These calculated values have been blurred a little, so none is exact

1. WSe2 (P63/mmc), Zn migration by the interstitial mechanism, bulk 2H, charge 0: approximate r2SCAN barrier to migration along the (0 0 1) plane 0.98 eV
2. scandium sesquioxide (Sc2O3) (Ia-3, #206), interstitial Zn diffusion, bixbyite, q=0: approximate r2SCAN migration barrier in all three dimensions 0.69 eV
3. quartz (silicon(IV) oxide) (P3221, #154), substitutional N impurity at the O site complexed with a substitutional Ge impurity at the Si site: approximate HSE06 (+2/+1) CTL below the CBM 7.82 eV
4. periclase (magnesium monoxide), substitutional Sc impurity at the Mg site complexed with a substitutional B impurity at the Mg site: approximate HSE06 pair binding energy for (B_{Mg}–Sc_{Mg})^{-1} from B_{Mg}^{-1} + Sc_{Mg}^{0} (energy cost of separating the pair) 1.28 eV